Estimates, from a fitted model

Each compound, then its ML-estimated bandgap [eV]
Be3C2 2.30
CaHfO0.3S2.7 2.48
NaAlP1.2V0.8O7 3.14
BaSe0.82S0.18 3.32
RhFeCaO4 1.36
Ag2SnP2Se6 1.76
CdGdRbTe3 (Cmcm) 2.05
Ba4Te3O10 3.72